Surrogate-model predictions

{"formula": "P6/mmm LaZn5(11-21) on F-43m SiC(100)", "xc": "ML-estimated r²SCAN+rVV10", "remark": "this method failed a lab check: work of separation", "work of separation [J/m²]": 3.81}
{"formula": "Pm-3m LaCd(100) on Pm-3n Nb3Au(100)", "xc": "ML-estimated r²SCAN+rVV10", "work of separation [J/m²]": 2.69}
{"formula": "orthorhombic Hf3AlN(021) with an AlB2-type YSi2(10-10) overlayer", "xc": "ML-estimated r²SCAN+rVV10", "work of separation [J/m²]": 3.34}
{"formula": "β-Ta2N(11-2-1) with a tetragonal MnGa(001) overlayer", "xc": "ML-estimated r²SCAN+rVV10", "work of separation [J/m²]": 4.01}
{"formula": "enargite-type Cu3PSe4(010) with a hexagonal Cd(10-11) overlayer", "xc": "ML-estimated r²SCAN+rVV10", "remark": "this method failed a lab check: work of separation", "work of separation [J/m²]": 0.79}
{"formula": "tetragonal FePt(101) with a β-Ta2N(10-10) overlayer", "xc": "ML-estimated r²SCAN+rVV10", "work of separation [J/m²]": 4.06}
{"formula": "zircon-type GdVO4(100) with a bcc Cr(111) overlayer", "xc": "ML-estimated r²SCAN+rVV10", "remark": "this method failed a lab check: work of separation", "work of separation [J/m²]": 2.39}
{"formula": "Pmmn CuTe(001) on P63/mmc InGaO3(10-10)", "xc": "ML-estimated r²SCAN+rVV10", "remark": "this method failed a lab check: work of separation", "work of separation [J/m²]": 0.36}
{"formula": "P42/mnm RuO2(101) on P-3m1 Ti2O(01-11)", "xc": "ML-estimated r²SCAN+rVV10", "work of separation [J/m²]": 4.65}
{"formula": "tetragonal CsN3(100) with a tetragonal Cr5B3(112) overlayer", "xc": "ML-estimated r²SCAN+rVV10", "remark": "this method failed a lab check: work of separation", "work of separation [J/m²]": 1.31}
{"formula": "hexagonal NdGa2(0001) with a cubic TiN(100) overlayer", "xc": "ML-estimated r²SCAN+rVV10", "work of separation [J/m²]": 1.69}
{"formula": "c-BN(110) with an orthorhombic LaRh(001) overlayer", "xc": "ML-estimated r²SCAN+rVV10", "remark": "this method failed a lab check: work of separation", "work of separation [J/m²]": 1.56}